Estimated by a model fitted to DFT

compound  theory  remark  W_sep [J/m2]
MgGeAs2(100) [I-42d] deposited on BaTiO3(110) [P4mm]  ML-predicted r2SCAN+rVV10  -  1.1
Pm-3m NiAl(111) on Pm-3m YPd3(100)  ML-predicted r2SCAN+rVV10  -  3.88
InTe(100) [Fm-3m] deposited on ZrRu(100) [Pm-3m]  ML-predicted r2SCAN+rVV10  -  2.77
CaCl2(100) [Pnnm] deposited on MgO(100) [Fm-3m]  ML-predicted r2SCAN+rVV10  -  0.21
Co2MnGe(111) [Fm-3m] deposited on BAs(111)B [F-43m]  ML-predicted r2SCAN+rVV10  this method failed a lab check: work of separation  3.29
P-62m Pt2Ge(11-21) on I4/m Hf5Te4(110)  ML-predicted r2SCAN+rVV10  -  2.02
Im-3m Cr(111) on Pbcn Mo2C(101)  ML-predicted r2SCAN+rVV10  -  4.63
P213 PdGa(110) on R-3m NaLuS2(0001)  ML-predicted r2SCAN+rVV10  this method failed a lab check: work of separation  0.87
Cmcm YGe3(001) on P63/mmc Zr(0001)  ML-predicted r2SCAN+rVV10  -  3.09
WSi2(001) [I4/mmm] deposited on B6As(10-11) [R-3m]  ML-predicted r2SCAN+rVV10  this method failed a lab check: work of separation  3.11
P63/mmc Zn(0001) on Pm-3n Mo3Si(110)  ML-predicted r2SCAN+rVV10  -  3.95
Nb3Au(111) [Pm-3n] deposited on Ge4As2Te7(0001) [R-3m]  ML-predicted r2SCAN+rVV10  this method failed a lab check: work of separation  2.8
Im-3m W(110) on P21/c As2Se3(010)  ML-predicted r2SCAN+rVV10  this method failed a lab check: work of separation  2.38
TbMg(110) [Pm-3m] deposited on Sr2B2O5(001) [P2_1/c]  ML-predicted r2SCAN+rVV10  this method failed a lab check: work of separation  1.13
C2/m TaTe2(20-1) on P63/mmc CuS(0001)  ML-predicted r2SCAN+rVV10  -  0.94
ThNi2(10-11) [P6/mmm] deposited on Ru4Si3(001) [Pnma]  ML-predicted r2SCAN+rVV10  -  4.06
AlN(11-20) [P6_3mc] deposited on Cs2O(0001) [R-3m]  ML-predicted r2SCAN+rVV10  -  0.45
WS2(0001) [P6_3/mmc] deposited on YSF(0001) [P6_3/mmc]  ML-predicted r2SCAN+rVV10  -  0.21
TbHg(100) [Pm-3m] deposited on Ba4Sb2O(001) [I4/mmm]  ML-predicted r2SCAN+rVV10  this method failed a lab check: work of separation  1.22
LaAlO3(10−10)/Tl(0001) interface  ML-predicted r2SCAN+rVV10  this method failed a lab check: a work of adhesion's change between two substrates  0.52
CoPt(100) [P4/mmm] deposited on Li2S(110) [Fm-3m]  ML-predicted r2SCAN+rVV10  this method failed a lab check: work of separation  1.53
Cu(111) [Fm-3m] deposited on Ca3VN3(010) [Cmcm]  ML-predicted r2SCAN+rVV10  this method failed a lab check: work of separation  1.28
V3B2(201) [P4/mbm] deposited on KZnF3(110) [Pm-3m]  ML-predicted r2SCAN+rVV10  this method failed a lab check: work of separation  1.92
P42/mnm TiO2(101) on P63mc BeO(0001)A  ML-predicted r2SCAN+rVV10  -  3.13